Learned estimates of DFT results for real and hypothetical materials:

Compound	Space group	System	Functional	Remark	Result
amorphous B45Ti34Zr21	-	-	ML-r2SCAN	a learned potential made the glass	mass density ρ_m 5.13 g/cm^3
amorphous Ga42Zn39Ni13La6 oxide	-	-	ML-r²SCAN+rVV10	a learned potential made the glass	mass density ρ_m 5.43 g/cm^3
monoclinic Al4Si3O12	C2/m	-	ML-HSE06	-	heat of formation -2.97 eV per atom
monoclinic strontium selenite (SrSeO3)	P21/m	Cl_O	ML-HSE06	further charges may be stable	(0/-1) acceptor level above the valence band 3.13 eV
tetragonal Sr2Au4GaSi3	P-4m2	-	ML-r2SCAN	-	compression modulus 92 GPa
trigonal Mg2ThSiN4	P3121	-	ML-r2SCAN	-	electronic contribution to the dielectric constant 5.71
rhombohedral V4N3	R-3m	-	ML-PBEsol	-	electron-phonon resistivity at 300 K 30.8 μΩ cm
La7HoBi7ClO32	P1	-	ML-r2SCAN	-	compression modulus 111 GPa
monoclinic Cs2Cr4O13	P21/c	-	ML-r2SCAN	-	predicted bandgap 2.54 eV
orthorhombic Sc6Mg5In(111) surface	Cmmm	-	ML-r2SCAN	-	WF 3.40 eV
BaCaSi	Pnma	Li on Ca's site, in the growth that favours it most	ML-r²SCAN with HSE06 band edges	further charges may be stable	formation energy ΔE_f with the Fermi level at the center of the bandgap 0.53 eV
orthorhombic Mg2CdS3	Cmc21	-	ML-HSE06	-	heat of formation -1.32 eV per atom
ZnCdTe (Zn content 50%)–Hg0.375Zn0.1875Cd0.3125Mg0.125Se heterointerface on GaSb(110)	-	-	ML-HSE06 + SOC	this method failed a lab check	valence band offset E_v(Zn0.5Cd0.5Te) − E_v(Hg0.375Zn0.1875Cd0.3125Mg0.125Se) 0.73 eV
orthorhombic K9Ta4Sb2As3O26	P212121	-	ML-r²SCAN and r²SCAN+rVV10	-	electronic contribution to the dielectric constant 3.24
I-42m Ag2BaGeS4(100) on Pmc21 AlGaN2(100) [wurtzite (11-20)]	-	-	ML-r²SCAN+rVV10 with HSE06 band edges	-	valence band offset E_v(Ag2BaGeS4) − E_v(AlGaN2) 1.89 eV
SrZrO3–KNbO3 heterointerface on SrHf0.25Ge0.75O3(001)	-	-	an ML model of a dielectric-dependent hybrid + SOC	this method failed a lab check	valence band offset E_v(SrZrO3) − E_v(KNbO3) -0.30 eV
amorphous Al2O3-Nb2O5-SiO2 (19.8 mol% Nb2O5 and 19.8 mol% SiO2, balance Al2O3)	-	-	ML-r2SCAN	a learned potential made the glass	static dielectric constant ε_0 10.5
orthorhombic Th2Au3Mg4Si2(150) surface	Cmmm	-	ML-r2SCAN	-	WF 3.63 eV
tetragonal HfNb2Ga4	I4/mmm	-	ML-r2SCAN	-	ω_p 2.44 eV
BiCoC3O3	I41/amd	-	ML-r²SCAN+rVV10	-	heat of formation -0.56 eV per atom
film of largely disordered Al on a-ZrO2	-	-	ML-r2SCAN	a learned potential made the glass	work of separation with slabs frozen at the interface geometry 2.26 J/m^2
triclinic K2AgPS4	P-1	v_S	ML-DD-RSH-CAM	further charges may be stable	(0/-1) acceptor level above the valence band 3.46 eV
monoclinic Ti2Mn8Al3	Pm	-	ML-r2SCAN	-	electron-phonon resistivity at 300 K 115 μΩ cm
Pd2HfO5	Pm	-	ML-r2SCAN	-	compression modulus 161 GPa
In4ZrN5	Cm	(101) surface	ML-r2SCAN	-	WF 4.03 eV
hexagonal Mg2RhGa3	P63/mmc	Mg–Rh exchange defect, charge: 0	ML-r2SCAN	-	formation energy of a close antisite pair 1.35 eV
amorphous Y76Ta13W11 oxide	-	-	ML-r²SCAN+rVV10	a learned potential made the glass	E-modulus 104 GPa
amorphous ZrO2/In2O3-doped SnO2 (4.1 mol% ZrO2 and 3.1 mol% In2O3)	-	-	ML-r²SCAN+rVV10	a learned potential made the glass	E-modulus 128 GPa
tetragonal Na3Al3Ge2Si	P-4m2	-	ML-r2SCAN	-	modulus of rigidity 32.6 GPa
SiGe (Ge content 43.75%)–GeSn (Sn content 6.25%) heterointerface on AlAs0.5625P0.4375(001)	-	-	ML-HSE06 + SOC	this method failed a lab check	conduction band offset E_c(Ge0.9375Sn0.0625) − E_c(Si0.5625Ge0.4375) 0.19 eV
orthorhombic RhPt2Ag8	Immm	-	ML-r2SCAN	-	ω_p 4.73 eV
LaCu4Sn	F-43m	La and Sn on each other's sites, charge: 0	ML-r2SCAN	-	formation energy of a close antisite pair 0.51 eV